Estimated by a model fitted to DFT

monoclinic ZrO2, Ba_{Zr}–Ta_{Zr} center by ML-estimated HSE06 (remark: shallow levels aren't counted) -> (+1/−1) level relative to the valence band maximum 1.43 eV
α-Al2O3 in R-3c, Fe on Al's site next to N on O's site by ML-estimated HSE06 (remark: shallow levels aren't counted) -> (0/−1) level relative to the valence band maximum 3.03 eV
CaF2 in Fm-3m, cubic, Be_{i}–Li_{i} center by surrogate HSE06 (remark: shallow levels aren't counted) -> (+3/+1) level relative to the valence band maximum 5.98 eV
β-Si3N4 in P6_3/m, hexagonal, B_{Si}–K_{Si} center by estimated HSE06 (remark: shallow levels aren't counted) -> (−3/−4) level relative to the valence band maximum 3.74 eV
A-La2O3, Al_{La}–K_{i} center by ML-estimated HSE06 (remark: shallow levels aren't counted) -> (+1/0) level relative to the valence band maximum 4.8 eV
AlN, Sn_{Al}–Cr_{i} center by surrogate HSE06 (remark: shallow levels aren't counted) -> (+3/+2) level relative to the valence band maximum 1.21 eV
ordered Hf0.5Zr0.5O2 in Pc, monoclinic, Lu_{Hf}–Mn_{i} center, an ordered alloy by ML-estimated HSE06 (remark: shallow levels aren't counted) -> (−1/−2) level relative to the valence band maximum 4.68 eV
hafnon (HfSiO4), La_{Si}–W_{Hf} center by surrogate HSE06 (remark: shallow levels aren't counted) -> (−4/−5) level relative to the valence band maximum 7.24 eV
Si2N2O in Cmc21, Al on Si's site next to Ga on Si's site by ML-predicted HSE06 (remark: shallow levels aren't counted) -> (0/−1) level relative to the valence band maximum 0.86 eV
wurtzite ZnO in P63mc, La on Zn's site next to interstitial H by ML-predicted HSE06 (remark: shallow levels aren't counted) -> (+2/0) level relative to the valence band maximum 2.45 eV
2H-MoS2 in P6_3/mmc, hexagonal, Ca_{Mo}–Ta_{Mo} center by ML-HSE06 (remark: shallow levels aren't counted) -> (0/−1) level relative to the valence band maximum 0.21 eV
monoclinic HfO2 in P2_1/c, monoclinic, La_{Hf}–Na_{Hf} center by ML-HSE06 (remark: shallow levels aren't counted) -> (−2/−4) level relative to the valence band maximum 2.14 eV
zincblende Si0.5Ge0.5, F_{i}–Na_{i} center, an ordered alloy by estimated HSE06 (remark: shallow levels aren't counted) -> (+2/0) level relative to the valence band maximum 0.07 eV
cubic BAs, Ga_{B}–Si_{As} center by ML-HSE06 (remark: shallow levels aren't counted) -> (0/−1) level relative to the valence band maximum 0.16 eV
InP, Si_{In}–Ti_{In} center by ML-estimated HSE06 (remark: shallow levels aren't counted) -> (+2/+1) level relative to the valence band maximum 0.75 eV
zircon-type ZrSiO4, Nb_{Si}–Re_{Zr} center by ML-predicted HSE06 (remark: shallow levels aren't counted) -> (0/−1) level relative to the valence band maximum 5.25 eV